Output of a DFT surrogate for real and hypothetical materials (not first-principles results):

[ML-r2SCAN] amorphous Co70B16Ta14 (remark: a learned potential made the glass; the modulus is about 15% above a fully relaxed glass's): modulus of elasticity = 184 GPa
[ML-r2SCAN] NaO3Ru [No. 148]: electron effective mass m* = 10.5 mₑ